# Properties predicted by machine learning for real and hypothetical materials

Crystal  Space group  Functional  Result
La5Cu2Al  Pm  ML-DFT (r2SCAN)  C33 55 GPa
SrMg10Fe2Cl2O8  P-1  ML-r2SCAN+U  mean atomic volume 13.1 Å^3/atom
TlSeCl3  P21/c  ML-r2SCAN+rVV10  cohesive energy 2.57 eV per atom
TaVSi5Ni3  I4/mmm  ML-DFT (r2SCAN)  net magnetization 0.000 μB per atom
Cu4In2O  I41/amd  ML-DFT (r2SCAN)  Poisson ratio 0.352
Ag2ZnGeSe2S2  Fmm2  ML-DFT (r2SCAN)  zero-point energy 29.6 meV atom⁻¹
VRuNi  P63/mmc  ML-DFT (r2SCAN)  color coordinate L* 85.2
Ca2Ho6Zn3  P-62m  ML-DFT (r2SCAN)  width of the hyperbolic frequency range 0.000 eV